Task: estimate the ML-DFT (r2SCAN) result for a neutral Pr vacancy (VPr) in Sn5Pt6Pr3 (No. 59) (Pr-rich chemical potentials).
Answer: E_form 4.0 eV

Task: estimate the ML-DFT (r2SCAN) result for a neutral S vacancy (VS) in Cd2Mg3As2S2 (No. 58) (S-rich chemical potentials).
Answer: E_form 4.2 eV

Task: estimate the ML-r²SCAN+U result for a neutral Sr vacancy in BaSrTiF6 (C2/m) (Sr-rich).
Answer: E_form 4.3 eV

Task: estimate the ML-r²SCAN+rVV10 result for a neutral Co vacancy (VCo) in CoPdCa2 (No. 160) (Co-rich chemical potentials).
Answer: E_form 0.6 eV

Q: What does ML-DFT (r2SCAN) give for a neutral N vacancy (VN) in NbHfSc2N4 (No. 10) (N-rich chemical potentials)?
A: The E_form is 3.5 eV.

Task: estimate the ML-DFT (r2SCAN) result for a neutral Cd vacancy in CdFe2S4 (P-3m1) (Cd-rich).
Answer: E_form 2.1 eV

Task: estimate the ML-DFT (r2SCAN) result for a neutral Pt vacancy (VPt) in Sn2PtRuSr (No. 129) (Pt-rich chemical potentials).
Answer: E_form 1.8 eV

Q: What does ML-r²SCAN+U give for a neutral O vacancy (VO) in Pt2MnNiLi2O8 (No. 12) (O-rich chemical potentials)?
A: The E_form is 2.6 eV.

Task: estimate the ML-r²SCAN+rVV10 result for a neutral Cd vacancy in Cd2SeS (R3m) (Cd-rich).
Answer: E_form 3.7 eV

Q: What does ML-DFT (r2SCAN) give for a neutral As vacancy (VAs) in TiSc2As5B2 (No. 127) (As-rich chemical potentials)?
A: The E_form is 1.3 eV.

Task: estimate the ML-DFT (r2SCAN) result for a neutral Pd vacancy (VPd) in Pd34Ir5Mg2CeSr12 (No. 99) (Pd-rich chemical potentials).
Answer: E_form 0.1 eV

Q: What does ML-DFT (r2SCAN) give for a neutral O vacancy in In4V6O21 (P-62c) (O-rich)?
A: The E_form is 3.5 eV.

Task: estimate the ML-DFT (r2SCAN) result for a neutral Ca vacancy in Ca2Hg3Si (Fmmm) (Ca-rich).
Answer: E_form 2.6 eV

Task: estimate the ML-DFT (r2SCAN) result for a neutral Pt vacancy in Ho2Pt2O7 (Fd-3m) (Pt-rich).
Answer: E_form 6.4 eV

Task: estimate the ML-DFT (r2SCAN) result for a neutral Cr vacancy in Cr2P (Pnma) (Cr-rich).
Answer: E_form 0.8 eV

Task: estimate the ML-DFT (r2SCAN) result for a neutral N vacancy (VN) in InZn6YN6 (No. 139) (N-rich chemical potentials).
Answer: E_form 0.1 eV